Surrogate-model predictions for known or invented materials:

Within ML-r²SCAN+rVV10, YSrH6N2Cl3F2 [C2/m, No. 12] is found to have an E(VB) − E(VB−1) of 0.059 eV.
CsCdInAs2 [Pnma] was studied in ML-HSE06+D3, where its predicted minimum direct energy gap equals 0.71 eV.
Within ML-r²SCAN+rVV10 with HSE06 band edges, barium fluoride (110) on top of beryllium fluoride (10-10) is found to have an Ec(film) - Ec(substrate) of 0.00 eV.
Within ML-DFT-r2SCAN, ZrCoNiAl [F-43m] is found to have a mean imaginary part of the interband dielectric function from 800 to 2500 nm of 17.1.